Values estimated by a neural network for possibly hypothetical materials:

[ML-r2SCAN meta-GGA] rhombohedral Cu₃AlO₆ in No. 146: shear modulus = 113 GPa